All results below come from a machine-learned surrogate that estimates what the named method would give; none is a calculation or measurement. Some random noise has been added.

The short answer is that the ML-predicted r2SCAN interface segregation energy (referenced to the dopant inside the semiconductor, negative if the best interface site attracts it) for Ga on a host lattice site at the junction of Nb3Ga and Ge(110) (remark: an idealized interface) is about -0.32 eV.
Q: What is the ML-predicted r2SCAN interfacial segregation energy for one Mn atom in an interstitial position at the amorphous Mg0.8Al0.2O1.1/Si(001) interface (remark: an idealized interface; a learned potential made the glass)? A: 0.4 eV.
Applied to Bi on a host lattice site at the buried interface of CaSi-covered SiGe(001) (remark: an idealized interface), ML-predicted r2SCAN gives the solute segregation energy (energy with the dopant at its preferred interface site less that with it in the semiconductor) as about -2.0 eV.
The ML-predicted r2SCAN number for the interface segregation energy (referenced to the dopant inside the semiconductor, negative if the best interface site attracts it) of Cu at an interstitial site sitting between the HfGe2 film and the Si(001) surface (remark: an idealized interface) is -1.30 eV.
The ML-predicted r2SCAN prediction for the interfacial segregation energy of Sb on the Si sublattice at the junction of La5Si3 and SiGe(001) (remark: an idealized interface) is about -1.5 eV.
Note that the ML-predicted r2SCAN segregation energy (final minus initial energy as the dopant leaves the semiconductor interior for the best interface site) for one Al atom in an interstitial position at the Si(110) face beneath a layer of Os (remark: an idealized interface) is about -2.2 eV.
The entry for an extra Ag atom between lattice sites at an interface site in the ZrPt3/Si(111) stack (remark: an idealized interface) records the ML-predicted r2SCAN segregation energy per atom (most stable interface position minus a position inside the semiconductor) as -2.0 eV.
In the ML-predicted r2SCAN description of substitutional In on the Ge site at the TiGe2 (C54)/Ge(111) interface (remark: an idealized interface), the best-site segregation energy is -1.0 eV.
Turning to the Mo3Ge/Si(111) heterointerface hosting one Sn atom in place of a host Si atom (remark: an idealized interface), the ML-predicted r2SCAN interfacial segregation energy amounts to about 0.2 eV.
Our ML-predicted r2SCAN estimate of the segregation energy per dopant atom for substitutional N on the Si site in the interfacial region of ScPd3/Si(001) (remark: an idealized interface) is -2.08 eV.
With the ML-predicted r2SCAN functional, the segregation energy per dopant atom for an interstitial vanadium atom in the interfacial region of Al/Ge(111) (remark: an idealized interface) works out to -2.50 eV.
In ML-predicted r2SCAN, the segregation energy (energy change on moving the dopant from inside the semiconductor to its most stable interface site) associated with the Fe_i defect at the Mo3Si (A15)/Si(110) interface (remark: an idealized interface) is -3.28 eV.
The ML-predicted r2SCAN result for the segregation energy (negative when the best interface site is more stable than a site inside the semiconductor) of a single F interstitial located at the Ge(110)/NiSi boundary (remark: an idealized interface) is -1.01 eV.
For Sb occupying one Si site in the interfacial region of ZrVSi (relaxed from COD 9008332)/Si(001) (remark: an idealized interface), we find the ML-predicted r2SCAN segregation energy (minimum dopant energy over interface sites minus its energy within the semiconductor) to be -0.8 eV.
Using ML-predicted r2SCAN, we find that the minimum segregation energy (interface minus semiconductor interior, at the most favourable site) for the C-on-Si substitution at the boundary between Si(001) and a film of WB (remark: an idealized interface) is -0.95 eV.
When the ScPt/SiGe(001) heterointerface hosting the Te-on-Si substitution (remark: an idealized interface) is treated with ML-predicted r2SCAN, the segregation energy (minimum dopant energy over interface sites minus its energy within the semiconductor) is -2.6 eV.
